amorphous Ti33Zr29Ca19Ga19 oxide was studied in ML-r2SCAN+rVV10 (remark: a learned potential made the glass), where its density equals 4.42 g/cm3.
melt-quenched amorphous Fe0.42Co0.33B0.13Zr0.12 was studied in ML-r2SCAN (remark: a learned potential made the glass), where its density equals 7.67 g/cm3.
Within ML-r2SCAN+rVV10, amorphous In–Ga–Zr–Ti–O (26.8 at.% In, 6.2 at.% Ga, 3.1 at.% Zr, 2.7 at.% Ti and 61.2 at.% O) (remark: a learned potential made the glass) is found to have a density of 6.34 g/cm3.
Within ML-r2SCAN+rVV10, amorphous InGeSbSe (atomic ratio In:Ge:Sb:Se = 5:6:29:60) (remark: a learned potential made the glass) is found to have a density of 5.10 g/cm3.
amorphous Hf–Pb–W–O (22.8 at.% Hf, 8.8 at.% Pb, 3.5 at.% W and 64.9 at.% O) was studied in ML-r2SCAN+rVV10 (remark: a learned potential made the glass), where its density equals 8.69 g/cm3.
amorphous TiAlCu (atomic ratio Ti:Al:Cu = 49:31:20) was studied in ML-r2SCAN (remark: a learned potential made the glass), where its density equals 4.71 g/cm3.
amorphous Y60Ca40 oxide was studied in ML-r2SCAN+rVV10 (remark: a learned potential made the glass), where its density equals 4.24 g/cm3.
amorphous AsSeS (atomic ratio As:Se:S = 38:50:12) was studied in ML-r2SCAN+rVV10 (remark: a learned potential made the glass), where its density equals 4.17 g/cm3.
Within ML-r2SCAN+rVV10, amorphous GeTeSe (atomic ratio Ge:Te:Se = 17:15:68) (remark: a learned potential made the glass) is found to have a density of 4.45 g/cm3.
Within ML-r2SCAN+rVV10, amorphous GeTeS (atomic ratio Ge:Te:S = 32:16:52) (remark: a learned potential made the glass) is found to have a density of 3.40 g/cm3.
amorphous CoFeB (atomic ratio Co:Fe:B = 40:38:22) was studied in ML-r2SCAN (remark: a learned potential made the glass), where its density equals 7.81 g/cm3.
amorphous Nb–Si–O (21.2 at.% Nb, 8.6 at.% Si and 70.2 at.% O) was studied in ML-r2SCAN+rVV10 (remark: a learned potential made the glass), where its density equals 3.57 g/cm3.
Within ML-r2SCAN, amorphous NiWB (atomic ratio Ni:W:B = 25:8:67) (remark: a learned potential made the glass) is found to have a density of 7.65 g/cm3.
amorphous Si–B–O–N (32.6 at.% Si, 11.5 at.% B, 2.8 at.% O and 53.1 at.% N) was studied in ML-r2SCAN+rVV10 (remark: a learned potential made the glass), where its density equals 2.90 g/cm3.
Within ML-r2SCAN+rVV10, amorphous Ta–Te–Y–O–N (13.6 at.% Ta, 13.3 at.% Te, 8 at.% Y, 50.1 at.% O and 15 at.% N) (remark: a learned potential made the glass) is found to have a density of 6.67 g/cm3.
amorphous GeSbSe (atomic ratio Ge:Sb:Se = 8:47:45) was studied in ML-r2SCAN+rVV10 (remark: a learned potential made the glass), where its density equals 5.38 g/cm3.
amorphous Al71Si29 oxynitride with 20% N was studied in ML-r2SCAN+rVV10 (remark: a learned potential made the glass), where its density equals 2.98 g/cm3.
amorphous Hf–Si–O (17.3 at.% Hf, 16 at.% Si and 66.7 at.% O) was studied in ML-r2SCAN+rVV10 (remark: a learned potential made the glass), where its density equals 5.77 g/cm3.
amorphous Hf–Si–Al–O (15.9 at.% Hf, 15.5 at.% Si, 2.4 at.% Al and 66.3 at.% O) was studied in ML-r2SCAN+rVV10 (remark: a learned potential made the glass), where its density equals 5.53 g/cm3.
Within ML-r2SCAN+rVV10, amorphous Zn–Ga–Sn–O (34 at.% Zn, 7.8 at.% Ga, 4.1 at.% Sn and 54 at.% O) (remark: a learned potential made the glass) is found to have a density of 5.64 g/cm3.
amorphous SnAsTeS (atomic ratio Sn:As:Te:S = 21:53:16:10) was studied in ML-r2SCAN+rVV10 (remark: a learned potential made the glass), where its density equals 5.31 g/cm3.
Within ML-r2SCAN+rVV10, amorphous Ta–La–Hf–O (16.7 at.% Ta, 10 at.% La, 5.5 at.% Hf and 67.8 at.% O) (remark: a learned potential made the glass) is found to have a density of 7.68 g/cm3.
Within ML-r2SCAN, amorphous Co60B34Fe6 (remark: a learned potential made the glass) is found to have a density of 7.88 g/cm3.
amorphous CoWTaZr (atomic ratio Co:W:Ta:Zr = 71:12:10:7) was studied in ML-r2SCAN (remark: a learned potential made the glass), where its density equals 11.48 g/cm3.
amorphous Sc–Al–Nb–Si–O–N (14.2 at.% Sc, 14.2 at.% Al, 7.1 at.% Nb, 6.3 at.% Si, 29.1 at.% O and 29.1 at.% N) was studied in ML-r2SCAN+rVV10 (remark: a learned potential made the glass), where its density equals 3.81 g/cm3.
Within ML-r2SCAN, amorphous NiB (atomic ratio Ni:B = 77:23) (remark: a learned potential made the glass) is found to have a density of 8.37 g/cm3.
amorphous In–Mg–O (38.7 at.% In, 1.6 at.% Mg and 59.7 at.% O) was studied in ML-r2SCAN+rVV10 (remark: a learned potential made the glass), where its density equals 6.80 g/cm3.
Within ML-r2SCAN+rVV10, amorphous GaGeSbTe (atomic ratio Ga:Ge:Sb:Te = 22:5:28:45) (remark: a learned potential made the glass) is found to have a density of 5.65 g/cm3.
Within ML-r2SCAN, amorphous FeCoZrIn (atomic ratio Fe:Co:Zr:In = 61:16:12:11) (remark: a learned potential made the glass) is found to have a density of 7.79 g/cm3.
amorphous Si–Al–B–O–N (20 at.% Si, 15.1 at.% Al, 5.7 at.% B, 34.9 at.% O and 24.3 at.% N) was studied in ML-r2SCAN+rVV10 (remark: a learned potential made the glass), where its density equals 2.77 g/cm3.
Within ML-r2SCAN+rVV10, amorphous SiTeSe (atomic ratio Si:Te:Se = 29:9:62) (remark: a learned potential made the glass) is found to have a density of 3.51 g/cm3.
Within ML-r2SCAN+rVV10, amorphous Si–Zr–Ge–La–O (15.4 at.% Si, 7.9 at.% Zr, 5.8 at.% Ge, 5.1 at.% La and 65.8 at.% O) (remark: a learned potential made the glass) is found to have a density of 3.95 g/cm3.